Estimates, from a fitted model

# ML-estimated thermal conductivity [W/m·K]
OsCu₂Rb₂Cl₄ is 0.68
ZnCr₂S₃.₈₈O₀.₁₂ (space group Fd3̄m) is 4.04
Sc₀.₅₃Yb₁.₄₇Si₂O₇ is 3.88
CuFeSm₆Sr₃Se₁₄ is 0.74
Ti₂HfN₄ is 4.18
InAs₀.₉₄N₀.₀₆ is 9.6
Cu₂Tl₉As₃Se₁₁ is 0.325
YbGdLu2Si3O12 is 4.04